Formula & Symmetry & Case & Theory & Remark & Result \\
\hline
amorphous Si0.74Sc0.19Y0.07O1.87 & - & - & ML-r²SCAN & a learned potential made the glass & estimated gap with tail states 4.50 eV \\
LiCu2Bi9 & P3m1 & - & ML-r2SCAN+rVV10 & - & plasma frequency 4.11 eV \\
Ca2ReTcCl12 & F222 & - & ML-r2SCAN+rVV10 & - & mean electron effective mass 9.1 m_e \\
Ca5Y3Te2Pd4Au & Pnma & - & ML-r²SCAN & - & plasma frequency 2.03 eV \\
Mg3CoBi2As4O18 & C2/m & - & ML-HSE & - & electronic permittivity 3.66 \\
stack with a mixed oxide of technetium (75%) and indium (25%) between amorphous SiO2 and amorphous HfO2 & - & - & ML-r²SCAN & a learned potential made the glass; this method failed a lab check; the HfO2 is largely crystalline & threshold shift -0.183 V \\
interface between Mo3Ga and GaSb(110) & - & - & ML-r2SCAN with HSE06 band edges & this method failed a lab check & electron barrier 0.31 eV \\
Sr2Y2O5 & P-3m1 & - & ML-HSE & - & electronic permittivity 3.51 \\
Ba2Zr2O7/4H-SiC insulator-semiconductor interface & - & - & ML-r2SCAN with hybrid band edges & a learned potential made the glass; this method failed a lab check & electron barrier 0.34 eV \\
CaLaAuIn3 & Fmmm & (110) surface & ML-r²SCAN & - & work function 3.54 eV \\
Nb2FePt8 & C2/m & - & ML-r²SCAN & - & formation energy -0.52 eV/atom \\
Ta2Mo3O14 & P42/nmc & - & ML-r2SCAN+rVV10 & - & formation energy -2.44 eV/atom \\
BiNi2FeO6 & R3 & 300 K & ML-r2SCAN+U & - & isotopically pure lattice thermal conductivity 10.5 W/(m K) \\
amorphous SiAlOxNy (Si:Al = 68:32, O:N = 92:8) & - & - & ML-r²SCAN & a learned potential made the glass & static dielectric constant 5.19 \\
amorphous Ti0.67Sr0.33O1.67 & - & - & ML-r2SCAN+rVV10 & a learned potential made the glass & Young's modulus 87 GPa \\
Na2Li2MnVPt2O8 & P2/m & - & ML-r2SCAN+U & - & bulk modulus 121 GPa \\
AlNi9Ge2Mo4 & P-31m & - & ML-r2SCAN+rVV10 & - & estimated band gap 0.00 eV \\
Fe5MnAlSnO & Pmn21 & (010) surface & ML-r²SCAN & - & surface energy 1.20 J/m2 \\
Y3Os & Pnma & neutral yttrium vacancy defect (Vac_{Y}), at the Y-rich extreme & ML-r²SCAN & - & formation energy 2.64 eV \\
P4mm BaTiO3(110)/Fm-3m Ca(100) interface & - & - & ML-r2SCAN+rVV10 & this method failed a lab check & work of separation 1.97 J/m² \\
YMo2F11 & Ibam & fluorine self-interstitial (F_{i}) & ML-r2SCAN with HSE06 band edges & further charges may be stable & transition level above valence band (0/-1) 1.58 eV \\
indium antimonide & P63mc & germanium incorporated on the antimony sublattice (Ge_{Sb}) & an ML model of the study of a defect (r2SCAN+rVV10, against HSE06's band edges) & further charges may be stable & defect's formation energy in mid-gap, under the growth that favours it 0.32 eV \\
amorphous Sc0.32Ti0.31Ca0.24Nb0.13 & - & - & ML-r²SCAN & a learned potential made the glass & density 3.30 g/cm³ \\
ScMg2Ni & R-3c & - & ML-r2SCAN, quasi-harmonic to first order & - & mean linear thermal expansion at 300 K by r2SCAN 14.7 10⁻⁶/K \\
La3AlO6 & Cmc21 & Pd on Al's site, in the growth that favours it most & ML-r2SCAN with HSE06 band edges & further charges may be stable & formation energy with Fermi level in mid gap 1.15 eV \\
(211) AuPt2Pd surface & Fm-3m & - & ML-r²SCAN & - & surface energy 1.63 J/m2 \\
interface between ScNiGa2 and InAs(110) & - & - & ML-r2SCAN with HSE06 band edges & this method failed a lab check & electron barrier -0.58 eV \\
Sr2BeSbAs & Cmc21 & - & ML-r2SCAN+rVV10 & - & hole mass 0.36 m_e \\
Sc4AuCd3 & P4/mmm & - & ML-r²SCAN & - & shear modulus 37.0 GPa \\
amorphous Ge0.23Si0.08Sb0.32Se0.37 & - & - & ML-r2SCAN with HSE06's shift & a learned potential made the glass; this method failed a lab check & estimated Tauc gap 0.60 eV \\
Ba4PtO6 & R-3c & - & ML-r²SCAN & - & mean linear thermal expansion at 300 K 12.7 ppm/K \\
1L GaTe/Pt3Sn(111) interface & - & - & ML-r2SCAN+rVV10 with HSE06 band edges & this method failed a lab check & electron barrier 0.75 eV \\